amorphous Ge16Se19Te65 by ML-r2SCAN with HSE06's shift (remark: a learned potential made the glass; this method failed a lab check) -> estimated optical gap E_opt from Tauc extrapolation 0.73 eV
amorphous Si0.71Zr0.29O2 by ML-r2SCAN with HSE06's shift (remark: a learned potential made the glass; this method failed a lab check) -> estimated optical gap E_opt from Tauc extrapolation 5.89 eV
amorphous Sb14Ag16Te42Se28 by ML-r2SCAN with HSE06's shift (remark: a learned potential made the glass; this method failed a lab check) -> estimated optical gap E_opt from Tauc extrapolation 0.49 eV
amorphous SiO2-SnO2-Al2O3 (41.1 mol% SnO2 and 11.1 mol% Al2O3, balance SiO2) by ML-r2SCAN with HSE06's shift (remark: a learned potential made the glass; this method failed a lab check) -> estimated optical gap E_opt from Tauc extrapolation 3.79 eV
amorphous Si56La20Y15Ca9 oxide by ML-r2SCAN with HSE06's shift (remark: a learned potential made the glass; this method failed a lab check) -> estimated optical gap E_opt from Tauc extrapolation 6.44 eV
amorphous Ge6Se79Si15 by ML-r2SCAN with HSE06's shift (remark: a learned potential made the glass; this method failed a lab check) -> estimated optical gap E_opt from Tauc extrapolation 1.75 eV
amorphous HfO2-BaO-Al2O3 (33.2 mol% BaO and 7 mol% Al2O3, balance HfO2) by ML-r2SCAN with HSE06's shift (remark: a learned potential made the glass; this method failed a lab check) -> estimated optical gap E_opt from Tauc extrapolation 5.46 eV
amorphous Se92Ti8 oxide by ML-r2SCAN with HSE06's shift (remark: a learned potential made the glass; this method failed a lab check) -> estimated optical gap E_opt from Tauc extrapolation 4.10 eV
amorphous Y2O3/GeO2-doped HfO2 (11.1 mol% Y2O3 and 10 mol% GeO2) by ML-r2SCAN with HSE06's shift (remark: a learned potential made the glass; this method failed a lab check) -> estimated optical gap E_opt from Tauc extrapolation 5.40 eV
amorphous In2O3-WO3-ZrO2-Ga2O3 (30.2 mol% WO3, 25.9 mol% ZrO2 and 4.3 mol% Ga2O3, balance In2O3) by ML-r2SCAN with HSE06's shift (remark: a learned potential made the glass; this method failed a lab check) -> estimated optical gap E_opt from Tauc extrapolation 3.75 eV
amorphous Ta2O5-doped SiO2 (23.5 mol% Ta2O5) by ML-r2SCAN with HSE06's shift (remark: a learned potential made the glass; this method failed a lab check) -> estimated optical gap E_opt from Tauc extrapolation 5.23 eV
amorphous Sc26Te74 by ML-r2SCAN with HSE06's shift (remark: a learned potential made the glass; this method failed a lab check) -> estimated optical gap E_opt from Tauc extrapolation 1.04 eV
amorphous Hf0.57Sr0.26Sc0.17OxNy (N/(N+O) = 0.18) by ML-r2SCAN with HSE06's shift (remark: a learned potential made the glass; this method failed a lab check) -> estimated optical gap E_opt from Tauc extrapolation 3.98 eV
amorphous Al64B25Si11 oxide by ML-r2SCAN with HSE06's shift (remark: a learned potential made the glass; this method failed a lab check) -> estimated optical gap E_opt from Tauc extrapolation 6.26 eV
amorphous Sb45Si25Te30 by ML-r2SCAN with HSE06's shift (remark: a learned potential made the glass; this method failed a lab check) -> estimated optical gap E_opt from Tauc extrapolation 0.46 eV
amorphous Si38Al32B16La14 oxide by ML-r2SCAN with HSE06's shift (remark: a learned potential made the glass; this method failed a lab check) -> estimated optical gap E_opt from Tauc extrapolation 6.64 eV
amorphous Sb12Se28Si44Te16 by ML-r2SCAN with HSE06's shift (remark: a learned potential made the glass; this method failed a lab check) -> estimated optical gap E_opt from Tauc extrapolation 1.20 eV
amorphous As44Ge56 by ML-r2SCAN with HSE06's shift (remark: a learned potential made the glass; this method failed a lab check) -> estimated optical gap E_opt from Tauc extrapolation 0.54 eV
amorphous Si0.73B0.27OxNy (N/(N+O) = 0.74) by ML-r2SCAN with HSE06's shift (remark: a learned potential made the glass; this method failed a lab check) -> estimated optical gap E_opt from Tauc extrapolation 4.61 eV
amorphous Si0.85Ti0.15OxNy (N/(N+O) = 0.64) by ML-r2SCAN with HSE06's shift (remark: a learned potential made the glass; this method failed a lab check) -> estimated optical gap E_opt from Tauc extrapolation 3.43 eV
amorphous PbO-BaO-GeO2 (18 mol% BaO and 13 mol% GeO2, balance PbO) by ML-r2SCAN with HSE06's shift (remark: a learned potential made the glass; this method failed a lab check) -> estimated optical gap E_opt from Tauc extrapolation 2.69 eV
amorphous Ge0.64Ba0.31Pb0.05OxNy (N/(N+O) = 0.49) by ML-r2SCAN with HSE06's shift (remark: a learned potential made the glass; this method failed a lab check) -> estimated optical gap E_opt from Tauc extrapolation 3.06 eV
amorphous Ti69Cu31 oxide by ML-r2SCAN with HSE06's shift (remark: a learned potential made the glass; this method failed a lab check) -> estimated optical gap E_opt from Tauc extrapolation 3.76 eV
amorphous Si0.96Zr0.04OxNy (N/(N+O) = 0.47) by ML-r2SCAN with HSE06's shift (remark: a learned potential made the glass; this method failed a lab check) -> estimated optical gap E_opt from Tauc extrapolation 4.16 eV